Rough figures, taken from calculations and perturbed at random

compound; space group; case; theory; remark; result
zinc-blende AlAs; -; nearest-neighbor pair of interstitial H and Si in place of one Al atom; approximate HSE06; -; ε(+2/0) referenced to the valence band edge 0.94 eV
rutile GeO2; -; N at an O site beside N at an O site; approximate HSE06; the host may rearrange around N_O–N_O(+4); transition level above valence band (+4/+3) 0.7 eV
HfO2; Pca21; La_Hf-V_O complex; approximate HSE06; -; ε(0/-1) above the valence band maximum 4.61 eV
β-Ga2O3; -; single Ga vacancy immediately neighbouring Sn occupying one Ga site; approximate HSE06; Sn_Ga–v_Ga can rearrange into a lower defect; transition level above valence band (0/-2) 1.61 eV
wurtzite GaN; P63mc; 1NN complex of the C_N substitutional defect with As occupying one N site; approximate HSE06; -; transition level above valence band (+1/0) 0.78 eV
α-Al2O3; -; C_Al substitutional defect immediately neighbouring the Cl_O substitutional defect; approximate HSE06; "C_Al–Cl_O(-3) has rearranged away from the named sites; C_Al–Cl_O(-4) can rearrange into a lower defect; C_Al–Cl_O(-4) has rearranged away from the named sites; C_Al–Cl_O(-4) may not be converged; C_Al–Cl_O can rearrange into a lower defect"; E(-3/-4) − E_VBM 6.34 eV
cubic In2O3; -; Hf_In-V_O complex; approximate HSE06; -; transition level above valence band (+3/+2) 2.74 eV
diamond; -; interstitial H paired with a single Mg atom replacing C at nearest-neighbour distance; approximate HSE06; -; position of the +1/0 level above the VBM 1.73 eV
silicon; -; nearest-neighbour pair of an extra Fe atom between lattice sites and one In atom in place of a host Si atom; approximate HSE06; -; E(+1/0) − E_VBM 0.28 eV
zinc-blende InP; -; substitutional N on the P site and Be at a site normally held by In on neighbouring sites; approximate HSE06; -; transition level above valence band (+2/-1) -0.2 eV
wurtzite AlN; -; O_N-S_N pair; approximate HSE06; at or just beyond a band edge in HSE06; transition level above valence band (0/-1) 5.47 eV
4H-carborundum; -; vanadium atom occupying a silicon lattice site paired with a chlorine atom occupying a carbon lattice site; approximate DFT-HSE06; -; (2+/+) defect level above the top of the valence band 2.37 eV
bixbyite Y2O3; -; extra, interstitial O atom; approximate HSE06; -; +1/0 ionization level above the VBM 0.71 eV
wurtzite BeO; -; nearest-neighbour pair of H at an interstitial site and a single H interstitial; approximate HSE06; -; ε(+2/0) − E_V 3.55 eV
HfZrO4; Pc; complex of F substituting for O and a missing O atom, an ordered alloy; approximate HSE06; -; 0/-3 thermodynamic level (from VBM) 4.99 eV
zinc-blende SiGe; F-43m; As at a Si site next to a vacant Si site, an ordered alloy; approximate HSE06; "As_Si–v_Si(-1) can rearrange into a lower defect; As_Si–v_Si(-2) can rearrange into a lower defect"; transition level for -1/-2 relative to the VBM 1.04 eV
InGaZnO4; P2/m; Li on Zn's site next to Zn on Ga's site, an ordered alloy; approximate HSE06; -; -1/-2 level relative to the VBM 1.34 eV
hexagonal La2O3; -; nearest-neighbor pair of a Ge_La substitution and a Ge_La substitution; approximate HSE06; "some electrons of Ge_La–Ge_La(-4) may be the host's own; Ge_La–Ge_La(-4) may not be converged; the host may rearrange around Ge_La–Ge_La(-4)"; transition level above valence band (-2/-4) 4.88 eV
hafnon, HfSiO4; -; nearest-neighbor pair of the O vacancy and a Ti atom occupying a Hf site; approximate HSE06; -; thermodynamic charge transition level (-1/-2) from the valence band 5.16 eV
α-quartz SiO2; P3221; substitutional carbon on the oxygen sublattice; approximate HSE06; -; transition level above valence band (+2/0) 2.22 eV
zinc-blende GaAs; F-43m; Ga_As-V_As pair; approximate HSE06; Ga_As–v_As can rearrange into a lower defect; ε(+2/+1) above the valence band maximum 0 eV
BN; F-43m; nearest-neighbor pair of a vacant N site and a C_B substitution; approximate HSE06; C_B–v_N can rearrange into a lower defect; ε(+1/0) − E_V 4.18 eV
B1 MgO; -; Ga_Mg-Li_Mg pair; approximate HSE06; -; location of ε(0/-2) above the valence band edge 6.24 eV
bixbyite Sc2O3; -; single H interstitial paired with a single Mg atom replacing Sc at nearest-neighbour distance; approximate HSE06; -; energy of the +1/0 transition above the valence band top 0.38 eV
zinc-blende GaSb; -; Be substituting for Ga paired with the Ga vacancy at nearest-neighbour distance; approximate HSE06; Be_Ga–v_Ga(-1) may not be converged; -1/-2 thermodynamic level (from VBM) 0.62 eV